Surrogate-model predictions for materials that may not exist (not first-principles results).

crystal & symmetry & system & functional & remark & defect formation energy E^f for a mid-gap Fermi level [eV] \\
\hline
InCd2AgS4 & I-42m, no. 121 & S-site I, at the chemical potential limit most favorable to the defect & ML-r²SCAN+rVV10 with HSE06 band edges & further charges may be stable & 0.9 \\